* Mg3Ti3W5O24 in Imm2, at 300 K: ML-r²SCAN isotopically pure lattice thermal conductivity 3.4 W/(m K)
* AuRhF₆ in #148, at T = 300 K: ML-r²SCAN+rVV10 isotopically pure lattice thermal conductivity 6.5 W/(m K)
* MgNiSn₃O₈ in #164, at T = 300 K: ML-r²SCAN+U isotopically pure lattice thermal conductivity 13.9 W/(m K)
* Ba4Hf3SnO12 in Amm2, at 300 K: ML-r²SCAN isotopically pure lattice thermal conductivity 5.6 W/(m K)
* KBS₂O₈ in #130, at T = 300 K: ML-r²SCAN isotopically pure lattice thermal conductivity 1.93 W/(m K)
* Nb₂Ni₃S₈ in #55, temperature: 300: ML-r²SCAN mean lattice thermal conductivity with one isotope of each element at 300 K by the Boltzmann equation in r2SCAN 17.5 W/(m K)
* Rb₁₀SiGeAs₃P₃ in #119, temperature: 300: ML-r²SCAN mean lattice thermal conductivity with one isotope of each element at 300 K by the Boltzmann equation in r2SCAN 0.43 W/(m K)
* CsScGePt₂O₈ in #136, at T = 300 K: ML-r²SCAN isotopically pure lattice thermal conductivity 12.6 W/(m K)